A fitted model's guesses for possibly hypothetical materials

With ML-HSE06 + spin-orbit coupling, we obtain for the interface of Ge with Ge0.59375Si0.40625, pseudomorphic on Si0.875Sn0.125(001) (remark: this method failed a lab check) a hole barrier from the first layer into the second of 0.42 eV. With ML-r2SCAN+rVV10 with HSE06 band edges, we obtain for I-42d ZnSiAs2(101) on Fm-3m MgO(100) a valence offset (film less substrate) of 2.09 eV. With ML-r²SCAN, we obtain for the V_Bi (q = 0) defect in BiInO4 (C2/c) (bismuth chemical potential at its upper limit) a defect formation energy of 7.02 eV. With ML-r2SCAN+rVV10, we obtain for Ba3OSb (Pm-3m) an estimated band gap of 0.00 eV. With ML-r2SCAN+rVV10, we obtain for F-43m ZnTe(110) on P21/c Pt5Se4(001) (remark: this method failed a lab check) a work of separation of 0.67 J/m². With ML-r2SCAN with HSE06 band edges, we obtain for the Ba_Al defect in AgAlCd2O4 (I-42m) (remark: further charges may be stable) a transition level above valence band (0/-1) of 1.06 eV. Calculations on a (3-2-12)-oriented B2Cu3Si3 surface (R-3) with ML-r²SCAN yield a work function of 4.74 eV. With ML-r²SCAN, we obtain for a (213)-oriented Ni3Sc surface (I4/mmm) a work function of 3.90 eV.